Neural-network predictions for known or invented materials (not simulated directly)

Q: What does ML-r²SCAN+U give for Mg2NbWO6 (space group #225)?
A: The phonon cut-off frequency ν_max is 796 cm-1.

Q: What does ML-r2SCAN meta-GGA give for Ca3V5Ag5O19 (space group #63)?
A: The phonon cut-off frequency ν_max is 930 cm-1.

Task: estimate the ML-r2SCAN meta-GGA result for C22H24N2O6S (space group P1).
Answer: phonon cut-off frequency ν_max 3291 cm-1

Task: estimate the ML-r²SCAN+U result for SrFeO(PO4) (space group #62).
Answer: phonon cut-off frequency ν_max 1164 cm-1

Task: estimate the ML-r²SCAN+U result for SrMgNiF6 (space group #163).
Answer: phonon cut-off frequency ν_max 540 cm-1

Task: estimate the ML-r2SCAN meta-GGA result for Na4Ga3Si3O12(BiH4) (space group #218).
Answer: phonon cut-off frequency ν_max 2327 cm-1

Task: estimate the ML-r2SCAN meta-GGA result for NaCaPO4 (sodium calcium phosphate) (space group #63).
Answer: phonon cut-off frequency ν_max 1161 cm-1

Q: What does ML-r2SCAN meta-GGA give for Hf2CuAgAs2Pd4 (space group #29)?
A: The phonon cut-off frequency ν_max is 243 cm-1.

Q: What does ML-r2SCAN meta-GGA give for CaZn4Pb3O9 (space group #156)?
A: The phonon cut-off frequency ν_max is 647 cm-1.

Q: What does ML-r2SCAN meta-GGA give for NiGa2 (space group #140)?
A: The phonon cut-off frequency ν_max is 273 cm-1.

Q: What does ML-r2SCAN meta-GGA give for Sr3CuTiO6 (space group C2/c)?
A: The phonon cut-off frequency ν_max is 670 cm-1.

Q: What does ML-r²SCAN+U give for Ag2FeGeO4 (space group #31)?
A: The phonon cut-off frequency ν_max is 767 cm-1.

Task: estimate the ML-r2SCAN meta-GGA result for Fr3Ga2F9 (space group #194).
Answer: phonon cut-off frequency ν_max 571 cm-1

Q: What does ML-r2SCAN meta-GGA give for NaKRh2O4 (space group P-3m1)?
A: The phonon cut-off frequency ν_max is 612 cm-1.

Task: estimate the ML-r2SCAN meta-GGA result for Sr5Ti2N6 (space group #2).
Answer: phonon cut-off frequency ν_max 801 cm-1

Task: estimate the ML-r2SCAN meta-GGA result for CuAlBr6 (space group R-3).
Answer: phonon cut-off frequency ν_max 345 cm-1

Q: What does ML-r2SCAN meta-GGA give for KGe3N3 (space group #12)?
A: The phonon cut-off frequency ν_max is 824 cm-1.

Task: estimate the ML-r2SCAN meta-GGA result for YTa2GaPd2O12 (space group #14).
Answer: phonon cut-off frequency ν_max 813 cm-1

Q: What does ML-r2SCAN meta-GGA give for Zn2MgO4 (space group #88)?
A: The phonon cut-off frequency ν_max is 714 cm-1.

Q: What does ML-r²SCAN+U give for ZnCoPuO6 (space group #163)?
A: The phonon cut-off frequency ν_max is 730 cm-1.

Task: estimate the ML-r²SCAN+rVV10 result for Ra3As2N2 (space group P21/m).
Answer: phonon cut-off frequency ν_max 1331 cm-1

Task: estimate the ML-r²SCAN+U result for Zn3NiO4 (space group #221).
Answer: phonon cut-off frequency ν_max 556 cm-1

Q: What does ML-r2SCAN meta-GGA give for TiV8Zn5Si16Ge10 (space group #147)?
A: The phonon cut-off frequency ν_max is 434 cm-1.

Q: What does ML-r2SCAN meta-GGA give for ZnBaO2 (space group I-42d)?
A: The phonon cut-off frequency ν_max is 582 cm-1.